formula	symmetry	theory	ionization potential [eV]
Sc4GaN5(10-1) surface	P21	ML-r²SCAN+rVV10	4.07
Sr4LaAsTe4(110) surface	I4/m	ML-r²SCAN+rVV10	4.12